ML-r²SCAN predicts that Ta₂Be₃₀Zn₄CuO₄₀ in Cmce has an energy separation to the next valence band of the same spin of 0.23 eV.
ML-r²SCAN+U+rVV10 shifted to the HSE06 gap gives Mg3MnBr8 in R-3m a n_⊥c (λ = 589 nm) of 1.9.
ML-r²SCAN gives HfTiZnC₂ in P4mm a reflectance at the dip minimum of 40 %.
ML-r²SCAN predicts that Cs₃VO₃(O₂) in Cm has a F_vib(100 K) of 44 meV/atom.